Estimates, from a fitted model

ML-estimated phononic thermal conductivity of IrGe0.15Ga2Te0.85 is 1.8 W/(m K) at RT.

ML-estimated phononic thermal conductivity of Nb0.86CoP0.1Sb0.9 is 2.7 W/(m K) at RT.

ML-estimated phononic thermal conductivity of CdTe2Se3 is 0.57 W/(m K) at RT.

ML-estimated phononic thermal conductivity of KAlTe2 is 1.2 W/(m K) at RT.